These calculated values have been blurred a little, so none is exact

Task: estimate the approximate r2SCAN result for interstitial O in the 0 charge state in 3C-SiC (remark: r2SCAN's barrier changed by +0.33 eV from the smaller supercell to the larger, so it may not be converged in the cell's size).
Answer: migration barrier (in all three dimensions) 2.75 eV